Task: estimate the ML-r2SCAN shifted to the HSE06 gap + SOC result for monoclinic PbIn₂PaCl₈ (space group No. 10).
Answer: ideal solar cell efficiency for a 0.5 μm thick absorber with direct absorption only 4 %

Task: estimate the ML-r2SCAN+U shifted to the HSE06 gap result for rhombohedral Y₃V₂F₉ (space group No. 167).
Answer: ideal solar cell efficiency for a 0.5 μm thick absorber with direct absorption only 6 %

Task: estimate the ML-r2SCAN+rVV10 shifted to the HSE06 gap result for monoclinic BaCa₂I₆ (space group No. 12).
Answer: ideal solar cell efficiency for a 0.5 μm thick absorber with direct absorption only 0 %

Task: estimate the ML-r2SCAN+rVV10 shifted to the HSE06 gap result for rhombohedral Rb₃Y₃US₈ (space group No. 166).
Answer: ideal solar cell efficiency for a 0.5 μm thick absorber with direct absorption only 6 %

Task: estimate the ML-r2SCAN+rVV10 shifted to the HSE06 gap result for rhombohedral Mg₂ZnCl₆ (space group No. 148).
Answer: ideal solar cell efficiency for a 0.5 μm thick absorber with direct absorption only 0 %

Task: estimate the ML-r2SCAN shifted to the HSE06 gap result for tetragonal CdFe₂Te₄ (space group No. 121).
Answer: ideal solar cell efficiency for a 0.5 μm thick absorber with direct absorption only 22 %

Q: What does ML-r2SCAN+rVV10 shifted to the HSE06 gap give for rhombohedral Er₂P₂Se₆ (space group No. 146)?
A: The ideal solar cell efficiency for a 0.5 μm thick absorber with direct absorption only is 14 %.

Q: What does ML-r2SCAN+rVV10 shifted to the HSE06 gap give for monoclinic In₂Te₅ (space group No. 9)?
A: The ideal solar cell efficiency for a 0.5 μm thick absorber with direct absorption only is 27 %.

Q: What does ML-r2SCAN shifted to the HSE06 gap + SOC give for monoclinic PbCAsH₆Br₃ (space group No. 6)?
A: The ideal solar cell efficiency for a 0.5 μm thick absorber with direct absorption only is 23 %.

Q: What does ML-r2SCAN+U shifted to the HSE06 gap give for trigonal K₃MoO₅ (space group No. 164)?
A: The ideal solar cell efficiency for a 0.5 μm thick absorber with direct absorption only is 0 %.

Task: estimate the ML-r2SCAN shifted to the HSE06 gap result for tetragonal Zr₂(BO₄)(PO₄) (space group No. 82).
Answer: ideal solar cell efficiency for a 0.5 μm thick absorber with direct absorption only 0 %

Task: estimate the ML-r2SCAN+U shifted to the HSE06 gap result for tetragonal Li₆FeCu₂Sn₂GeO₁₅ (space group No. 129).
Answer: ideal solar cell efficiency for a 0.5 μm thick absorber with direct absorption only 23 %

Q: What does ML-r2SCAN shifted to the HSE06 gap give for Ta7Nb7Zn6O38 (space group P4/mmm)?
A: The ideal solar cell efficiency for a 0.5 μm thick absorber with direct absorption only is 23 %.

Task: estimate the ML-r2SCAN+rVV10 shifted to the HSE06 gap result for trigonal Sc₄In₂O₁₅ (space group No. 143).
Answer: ideal solar cell efficiency for a 0.5 μm thick absorber with direct absorption only 0 %

Q: What does ML-r2SCAN+U shifted to the HSE06 gap give for triclinic V₃Sb(PO₄)₆ (space group No. 1)?
A: The ideal solar cell efficiency for a 0.5 μm thick absorber with direct absorption only is 17 %.

Q: What does ML-r2SCAN+rVV10 shifted to the HSE06 gap give for K2NaCl4 (space group P4/mmm)?
A: The ideal solar cell efficiency for a 0.5 μm thick absorber with direct absorption only is 4 %.

Task: estimate the ML-r2SCAN shifted to the HSE06 gap result for orthorhombic MgTi₂O₅ (space group No. 63).
Answer: ideal solar cell efficiency for a 0.5 μm thick absorber with direct absorption only 0 %

Task: estimate the ML-r2SCAN+rVV10 shifted to the HSE06 gap result for monoclinic EuPS₃ (space group No. 14).
Answer: ideal solar cell efficiency for a 0.5 μm thick absorber with direct absorption only 7 %

Q: What does ML-r2SCAN+rVV10 shifted to the HSE06 gap give for rhombohedral Sr₃Sb₂Te₂O₄ (space group No. 166)?
A: The ideal solar cell efficiency for a 0.5 μm thick absorber with direct absorption only is 22 %.

Q: What does ML-r2SCAN shifted to the HSE06 gap give for triclinic In₄Ga₈Sb₉P₃ (space group No. 2)?
A: The ideal solar cell efficiency for a 0.5 μm thick absorber with direct absorption only is 16 %.

Task: estimate the ML-r2SCAN shifted to the HSE06 gap result for cubic TaRuAs (space group No. 216).
Answer: ideal solar cell efficiency for a 0.5 μm thick absorber with direct absorption only 12 %

Task: estimate the ML-r2SCAN+rVV10 shifted to the HSE06 gap result for triclinic Ta₂I₂Br₃ClO₂ (space group No. 2).
Answer: ideal solar cell efficiency for a 0.5 μm thick absorber with direct absorption only 16 %

Q: What does ML-r2SCAN+rVV10 shifted to the HSE06 gap give for orthorhombic Na₂PdBr₃I (space group No. 38)?
A: The ideal solar cell efficiency for a 0.5 μm thick absorber with direct absorption only is 7 %.

Q: What does ML-r2SCAN+U shifted to the HSE06 gap give for triclinic CaCr₂(SO₃)₄ (space group No. 1)?
A: The ideal solar cell efficiency for a 0.5 μm thick absorber with direct absorption only is 0 %.

Task: estimate the ML-r2SCAN+rVV10 shifted to the HSE06 gap result for Cs4Bi4TeSe3S4 (space group P21/c).
Answer: ideal solar cell efficiency for a 0.5 μm thick absorber with direct absorption only 20 %

Task: estimate the ML-r2SCAN+U+rVV10 shifted to the HSE06 gap result for orthorhombic MnF₄ (space group No. 65).
Answer: ideal solar cell efficiency for a 0.5 μm thick absorber with direct absorption only 0 %

Task: estimate the ML-r2SCAN+rVV10 shifted to the HSE06 gap result for Ba6Mg3Pb3Se10S5 (space group Cmc21).
Answer: ideal solar cell efficiency for a 0.5 μm thick absorber with direct absorption only 23 %

Task: estimate the ML-r2SCAN+rVV10 shifted to the HSE06 gap result for monoclinic Ge₉H₁₅PO (space group No. 4).
Answer: ideal solar cell efficiency for a 0.5 μm thick absorber with direct absorption only 4 %

Q: What does ML-r2SCAN+rVV10 shifted to the HSE06 gap give for monoclinic Mg₃Zn₄Te₃S₄ (space group No. 6)?
A: The ideal solar cell efficiency for a 0.5 μm thick absorber with direct absorption only is 6 %.

Q: What does ML-r2SCAN+U shifted to the HSE06 gap give for Tl2LiTiF6 (space group Immm)?
A: The ideal solar cell efficiency for a 0.5 μm thick absorber with direct absorption only is 0 %.

Task: estimate the ML-r2SCAN shifted to the HSE06 gap result for monoclinic Sr₃MnRhO₆ (space group No. 15).
Answer: ideal solar cell efficiency for a 0.5 μm thick absorber with direct absorption only 12 %

Q: What does ML-r2SCAN shifted to the HSE06 gap + SOC give for KRbCa2Mg2Pa2O10 (space group P-1)?
A: The ideal solar cell efficiency for a 0.5 μm thick absorber with direct absorption only is 0 %.